Task: estimate the ML-DFT (r2SCAN) result for GeP4SnZn2 (space group I-4, #82).
Answer: vib. free energy (100 K) 39.8 meV per atom

Task: estimate the ML-DFT (r2SCAN) result for BiO8RbW2 (space group C222_1, #20).
Answer: vib. free energy (100 K) 59.1 meV per atom

Q: What does ML-r²SCAN+rVV10 give for Ga7AlO12 (space group Pmn21)?
A: The vib. free energy (100 K) is 74.8 meV per atom.

Q: What does ML-DFT (r2SCAN) give for BiF6Li (space group P2_13, #198)?
A: The vib. free energy (100 K) is 48.0 meV per atom.

Q: What does ML-DFT (r2SCAN) give for Au3Pt (space group Pm-3n)?
A: The vib. free energy (100 K) is 5.8 meV per atom.

Task: estimate the ML-r²SCAN+rVV10 result for Ag4Br8K3Li (space group P2_1/c, #14).
Answer: vib. free energy (100 K) 5.8 meV per atom

Task: estimate the ML-DFT (r2SCAN) result for Bi18IrO36Y5 (space group P-3, #147).
Answer: vib. free energy (100 K) 45.9 meV per atom

Q: What does ML-r²SCAN+rVV10 give for NaMg9Sn2As9 (space group P21)?
A: The vib. free energy (100 K) is 29.1 meV per atom.

Task: estimate the ML-r²SCAN+rVV10 result for F5Sb (space group F-43m, #216).
Answer: vib. free energy (100 K) 52.1 meV per atom

Task: estimate the ML-DFT (r2SCAN) result for Ta4WRu3 (space group I4/mmm).
Answer: vib. free energy (100 K) 23.0 meV per atom

Q: What does ML-r²SCAN+U give for MnO7Sn2Zr (space group C2, #5)?
A: The vib. free energy (100 K) is 62.5 meV per atom.

Task: estimate the ML-DFT (r2SCAN) result for Ca6N5Nb (space group P6_3/mcm, #193).
Answer: vib. free energy (100 K) 51.3 meV per atom